At the ML-r2SCAN level, non-crystalline 36.2Sc<sub>2</sub>O<sub>3</sub>·36.2Al<sub>2</sub>O<sub>3</sub>·27.6SiO<sub>2</sub> (remark: a learned potential made the glass) shows an estimated bandgap energy with band tails included of 4.21 eV.

According to ML-HSE06, non-crystalline Si<sub>3</sub>Sb<sub>38</sub>Te<sub>17</sub>Se<sub>42</sub> (remark: a learned potential made the glass) has an estimated bandgap without tail states of 1.70 eV.